Machine-learning estimates, not calculations

[ML-predicted hybrid DFT (HSE06)] 4H-silicon carbide in P63mc, Si-Ga pair (Si(C)–Ga(C)) (remark: shallow levels aren't counted): acceptor level (0/-) above E_v = 1.66 eV